Estimates for ideal, clean interfaces

When the Cu (111)/B-terminated ScB₂ (11−21) (aluminium diboride type) interface is calculated with estimated r2SCAN+rVV10 (remark: this method has passed no lab check, and failed one on pairs that react), the interfacial work of separation is 3.68 J m⁻².

We ran estimated r2SCAN+rVV10 on cubic TbHg (110) covered by tetragonal Nb₅Ge₃ (110) and found that its interfacial work of separation is 2.87 J m⁻².

We ran estimated r2SCAN+rVV10 on cubic YNi₂ (111) covered by cubic Co (100) and found that its interfacial work of separation is 3.37 J m⁻².

When rhombohedral Sb₂Te₃ (0001) covered by hexagonal PtSb (10-10) is calculated with estimated r2SCAN+rVV10 (remark: this method failed a lab check: work of separation), the interfacial work of separation is 0.32 J m⁻².

We ran estimated r2SCAN+rVV10 on Fddd TiSi2(111) on Fm-3m Pd(111) and found that its interfacial work of separation is 4.09 J m⁻².

When tetragonal CuAl₂ (110) covered by cubic Au (111) is calculated with estimated r2SCAN+rVV10, the interfacial work of separation is 2.54 J m⁻².

We ran estimated r2SCAN+rVV10 on SnSe (111) (Cmcm) covered by cubic TbN (100) and found that its interfacial work of separation is 0.82 J m⁻².

When cubic NaCl (100) covered by cubic TbHg (110) is calculated with estimated r2SCAN+rVV10 (remark: this method failed a lab check: work of separation), the interfacial work of separation is 0.41 J m⁻².

We ran estimated r2SCAN+rVV10 on cubic VIr₃ (100) covered by hexagonal Mo₂GaC (0001) and found that its interfacial work of separation is 6.71 J m⁻².

When rhombohedral Ni₃C (01-12) covered by tetragonal CoSn₂ (100) is calculated with estimated r2SCAN+rVV10, the interfacial work of separation is 3.08 J m⁻².

When cubic SrF₂ (111) covered by InSe (0001) (P-6m2) is calculated with estimated r2SCAN+rVV10, the interfacial work of separation is 0.3 J m⁻².

When tetragonal CuInSe₂ (110) covered by orthorhombic PtGe (101) is calculated with estimated r2SCAN+rVV10 (remark: this method failed a lab check: work of separation), the interfacial work of separation is 1.18 J m⁻².

We ran estimated r2SCAN+rVV10 on tetragonal CuAlTe₂ (001) covered by rhombohedral PtCoO₂ (0001) (remark: this method failed a lab check: work of separation) and found that its interfacial work of separation is 3.56 J m⁻².

We ran estimated r2SCAN+rVV10 on R-3c IrF3(0001) on P63/mmc MoS2(0001) and found that its interfacial work of separation is 0.65 J m⁻².

We ran estimated r2SCAN+rVV10 on cubic BaSnO₃ (100) covered by tetragonal Ba₂Nb₅O₉ (001) (remark: this method failed a lab check: work of separation) and found that its interfacial work of separation is 3.2 J m⁻².

We ran estimated r2SCAN+rVV10 on cubic LiZnN (110) covered by cubic YAg (100) (remark: this method failed a lab check: work of separation) and found that its interfacial work of separation is 2.4 J m⁻².

We ran estimated r2SCAN+rVV10 on the Fe (110)/Al₂SiO₅ (001) (andalusite type) interface (remark: this method failed a lab check: a work of adhesion's change between two substrates) and found that its interfacial work of separation is 1.02 J m⁻².

We ran estimated r2SCAN+rVV10 on Fm-3m Co2MnGe(100) on Pm-3m MgAu(111) and found that its interfacial work of separation is 2.82 J m⁻².

When P-6m2 WC(11-20) on Pnma Cr3C(001) is calculated with estimated r2SCAN+rVV10, the interfacial work of separation is 6.49 J m⁻².

When cubic InSb (111)A covered by cubic C (111) is calculated with estimated r2SCAN+rVV10, the interfacial work of separation is 2.96 J m⁻².

We ran estimated r2SCAN+rVV10 on cubic HfC (100) covered by cubic LaPb₃ (111) and found that its interfacial work of separation is 1.3 J m⁻².

We ran estimated r2SCAN+rVV10 on orthorhombic Ru₂Si (001) covered by hexagonal PtSn (10-11) and found that its interfacial work of separation is 3.12 J m⁻².

When hexagonal AlB₂ (0001) covered by trigonal IrGe₄ (0001) is calculated with estimated r2SCAN+rVV10, the interfacial work of separation is 2.72 J m⁻².

When orthorhombic SrSnO₃ (001) covered by hexagonal Zr₅Al₃C (10-10) is calculated with estimated r2SCAN+rVV10 (remark: this method failed a lab check: work of separation), the interfacial work of separation is 3.47 J m⁻².